Machine-learning estimates, not calculations

formula & method & remark & work of separation [J/m²] \\
\hline
Fdd2 Y3Ge5(001) on Pm-3m LaPd3(100) & ML-predicted r2SCAN+rVV10 & - & 3.83 \\
Hf$_{3}$Si$_{2}$(110)/tantalum pentoxide (100) junction & ML-predicted r2SCAN+rVV10 & this method failed a lab check: work of separation & 3.12 \\
yttrium scandate (100)/magnesium silicide (110) junction & ML-predicted r2SCAN+rVV10 & - & 1.26 \\
thulium nitride (100)/indium antimonide (100) junction & ML-predicted r2SCAN+rVV10 & - & 0.75 \\
potassium chloride (110)/potassium bismuthide (10$\bar{1}$0) junction & ML-predicted r2SCAN+rVV10 & - & 0.29 \\
Pnnm CaBr2(110) on P41212 SiO2(101) & ML-predicted r2SCAN+rVV10 & - & 1.66 \\
Ti$_{5}$Al$_{2}$C$_{3}$(0001)/rubidium auride (110) junction & ML-predicted r2SCAN+rVV10 & this method failed a lab check: work of separation & 1.67 \\
Nb$_{3}$Al$_{2}$C(110)/FeNi(100) junction & ML-predicted r2SCAN+rVV10 & - & 3.89 \\
molybdenum(110)/AlGa$_{3}$N$_{4}$(010) [wurtzite (11-20)] junction & ML-predicted r2SCAN+rVV10 & this method failed a lab check: work of separation & 3.05 \\
aluminum(111)/YAg(111) junction & ML-predicted r2SCAN+rVV10 & - & 2.15 \\
PtCoO$_{2}$(0001)/lead bromide (100) junction & ML-predicted r2SCAN+rVV10 & this method failed a lab check: work of separation & 1.68 \\
Cu$_{3}$Sn(001)/Ti$_{2}$GaC(0001) junction & ML-predicted r2SCAN+rVV10 & - & 3.56 \\
ruthenium(0001)/lithium zinc nitride (110) junction & ML-predicted r2SCAN+rVV10 & this method failed a lab check: work of separation & 2.57 \\
ruthenium(0001)/Ti$_{3}$InN(100) junction & ML-predicted r2SCAN+rVV10 & - & 4.53 \\
Y$_{3}$Ge$_{4}$(001)/ditantalum nitride (10$\bar{1}$0) junction & ML-predicted r2SCAN+rVV10 & - & 3.18 \\
Cu(111) on GeO2(0001) (quartz structure) & ML-predicted r2SCAN+rVV10 & this method failed a lab check: a work of adhesion's change between two substrates & 0.37 \\
Pm-3m ScPt3(100) on P-3m1 Sc2C(10-10) & ML-predicted r2SCAN+rVV10 & - & 3.65 \\
Fm-3m K2PtCl6(111) on P63mc PbI2(0001) [4H polytype] & ML-predicted r2SCAN+rVV10 & - & 0.17 \\
ZrRh$_{3}$(100)/AuZn(111) junction & ML-predicted r2SCAN+rVV10 & - & 3.82 \\
Fm-3m Li3Sb(100) on Fm-3m MgO(100) & ML-predicted r2SCAN+rVV10 & - & 0.74 \\
rhenium(0001)/C49-type hafnium disilicide (111) interface & ML-predicted r2SCAN+rVV10 & this method has passed no lab check, and failed one on pairs that react & 4.23 \\
Pd$_{2}$B(110)/terbium arsenate (100) junction & ML-predicted r2SCAN+rVV10 & this method failed a lab check: work of separation & 0.83 \\
Pnma BaI2(001) on P4mm BaTiO3(210) & ML-predicted r2SCAN+rVV10 & - & 0.99 \\
indium monosulfide (100)/scandium fluoride (110) junction & ML-predicted r2SCAN+rVV10 & - & 0.44 \\
TiRe(100)/SrSi$_{6}$N$_{8}$(110) junction & ML-predicted r2SCAN+rVV10 & this method failed a lab check: work of separation & 4.22 \\
tungsten carbide (10$\bar{1}$1)/palladium monogermanide (011) junction & ML-predicted r2SCAN+rVV10 & - & 2.94 \\
P63/mmc TiSe(10-10) on Fd-3m LuIr2(100) & ML-predicted r2SCAN+rVV10 & - & 2.78 \\
Pm-3m LaPb3(100) on I4/mmm In(001) & ML-predicted r2SCAN+rVV10 & - & 1.21 \\
silver(001)/gallium oxide (0001) (corundum type) interface & ML-predicted r2SCAN+rVV10 & this method failed a lab check: a work of adhesion's change between two substrates & 1.06 \\
vanadium nitride (100)/ruthenium diphosphide (101) junction & ML-predicted r2SCAN+rVV10 & this method failed a lab check: work of separation & 1.64 \\
P4/mbm Ta3B2(111) on Pmmn Cu3Ge(001) & ML-predicted r2SCAN+rVV10 & - & 4.02 \\
SrNb$_{4}$O$_{6}$(001)/germanium(110) junction & ML-predicted r2SCAN+rVV10 & this method failed a lab check: work of separation & 1.29 \\